Surrogate-model predictions for real and hypothetical materials (not simulated directly)

Calculations on monolayer SnSe on Sc(10-10) with ML-r²SCAN+rVV10 with HSE06 band edges (remark: this method failed a lab check) yield an electron barrier of 0.6 eV.

With ML-r²SCAN+rVV10 with HSE06 band edges, we obtain for the ML GaSe/Pt3Sn(111) interface (remark: this method failed a lab check) an electron barrier of 1.1 eV.

With ML-r²SCAN+rVV10 with HSE06 band edges, we obtain for monolayer MoSi2N4 on As(0001) (remark: this method failed a lab check) an electron barrier of 0.9 eV.

With ML-r²SCAN+rVV10 with HSE06 band edges, we obtain for the ML BiOI/Ta(111) interface (remark: this method failed a lab check) an electron barrier of -0.7 eV.

With ML-r²SCAN+rVV10 with HSE06 band edges, we obtain for the ML HfSe2/Co(10-10) interface (remark: this method failed a lab check) an electron barrier of 0.2 eV.

With ML-r²SCAN+rVV10 with HSE06 band edges, we obtain for monolayer BiOCl on Pt3Sn(111) (remark: this method failed a lab check) an electron barrier of 0.3 eV.

With ML-r²SCAN+rVV10 with HSE06 band edges, we obtain for the ML α-In2Se3 (octahedral In down)/VN(100) interface (remark: this method failed a lab check) an electron barrier of -0.5 eV.

Calculations on the ML antimonene/Pb(111) interface with ML-r²SCAN+rVV10 with HSE06 band edges (remark: this method failed a lab check) yield an electron barrier of 0.6 eV.

With ML-r²SCAN+rVV10 with HSE06 band edges, we obtain for the ML MoSSe (Se side down)/RhTe2 interface (remark: this method failed a lab check) an electron barrier of 1.2 eV.

Calculations on the ML SnSe2/Nb(110) interface with ML-r²SCAN+rVV10 with HSE06 band edges (remark: this method failed a lab check) yield an electron barrier of 0.6 eV.

With ML-r²SCAN+rVV10 with HSE06 band edges, we obtain for the ML TiS3/Nb2CS2 interface (remark: this method failed a lab check) an electron barrier of 0.8 eV.

With ML-r²SCAN+rVV10 with HSE06 band edges, we obtain for monolayer MoSi2N4 on AuIn2(111) (remark: this method failed a lab check) an electron barrier of 0.3 eV.

With ML-r²SCAN+rVV10 with HSE06 band edges, we obtain for monolayer MoSi2N4 on Pb(111) (remark: this method failed a lab check) an electron barrier of 0.1 eV.

With ML-r²SCAN+rVV10 with HSE06 band edges, we obtain for monolayer TiS3 on Ru(0001) (remark: this method failed a lab check) an electron barrier of 0.1 eV.

With ML-r²SCAN+rVV10 with HSE06 band edges, we obtain for the ML HfS2/Td-WTe2 interface (remark: this method failed a lab check) an electron barrier of 0.2 eV.

With ML-r²SCAN+rVV10 with HSE06 band edges, we obtain for the ML PdS2/ZrC(100) interface (remark: this method failed a lab check) an electron barrier of 0.5 eV.

Calculations on the ML PtSe2/HfSiS interface with ML-r²SCAN+rVV10 with HSE06 band edges (remark: this method failed a lab check) yield an electron barrier of 0.8 eV.

With ML-r²SCAN+rVV10 with HSE06 band edges, we obtain for the ML SnS/W(110) interface (remark: this method failed a lab check) an electron barrier of 0.9 eV.

Calculations on monolayer ZrS3 on Al(110) with ML-r²SCAN+rVV10 with HSE06 band edges (remark: this method failed a lab check) yield an electron barrier of 0.1 eV.

With ML-r²SCAN+rVV10 with HSE06 band edges, we obtain for the ML HfS2/Sn(100) interface (remark: this method failed a lab check) an electron barrier of 0.3 eV.

Calculations on monolayer GaSe on Ir(100) with ML-r²SCAN+rVV10 with HSE06 band edges (remark: this method failed a lab check) yield an electron barrier of 1.1 eV.

With ML-r²SCAN+rVV10 with HSE06 band edges, we obtain for the ML GeS/1T-TaSe2 interface (remark: this method failed a lab check) an electron barrier of 1.8 eV.

Calculations on the ML antimonene/AuAl2(111) interface with ML-r²SCAN+rVV10 with HSE06 band edges (remark: this method failed a lab check) yield an electron barrier of 0.7 eV.

Calculations on the ML MoSe2/Bi(01-12) interface with ML-r²SCAN+rVV10 with HSE06 band edges (remark: this method failed a lab check) yield an electron barrier of 0.6 eV.